| Crystal | Functional | Remark | ΔE_c (KTa0.5Nb0.5O3 relative to LaSc0.75In0.25O3) [eV] |
|---|---|---|---|
| interface of LaIn0.25Sc0.75O3 with KNb0.5Ta0.5O3, (001) orientation, at the in-plane lattice constant of SrZr0.25Hf0.75O3 | an ML model of a dielectric-dependent hybrid with spin–orbit coupling | this method failed a lab check | -3.06 |